Estimates, from a fitted model

# ML-estimated volume modulus [gigapascals]
As$_2$BO$_{17}$Pr$_7$ is 120
Ca3CoRu2O9 is 150
cubic CrGa$_7$ (space group Fm$\bar{3}$m) is 74
Se0.8S0.2 is 14
Ag$_3$Al$_2$HO$_6$ is 120
DyHoO$_8$V$_2$ is 130
Ni$_2$Sc$_4$Sn$_6$Tb is 80
AuCsMo$_2$O$_8$ is 31
Sr2MgSi2Se7 is 41
Ho$_{0.92}$Y$_{0.08}$ is 41
EuCoO3 is 180
Cs2Zr3OF12 is 44
Cs$_2$MoO$_3$ is 35
OPSbSr$_4$ is 49
Mn$_2$Se$_7$ is 39
CeIn₂Fe₉ is 110
Fe$_3$Ga$_2$P$_3$Se$_{12}$ is 34
Bi3As (space group R-3) is 38
ZnAl2Si2O8 is 110
MgS$_6$ is 16
Cs$_{0.85}$K$_{0.15}$O$_{1.87}$ is 19
As$_2$CeK$_2$O$_8$ is 46
CaZn2Sr2 is 24
monoclinic BiN$_2$O$_3$ (space group C2/m) is 35
Ca$_2$FeO$_6$W is 150
Ca4Ta2O9 is 130
Ga0.2In0.8P is 71
AlLa$_2$Ru$_9$ is 170
FeRh$_7$Si$_5$ is 220
cubic Mo$_2$O$_8$Pt (space group P2$_1$3) is 35
AsSe2 is 17
Li3NiH5 (space group Cmcm) is 36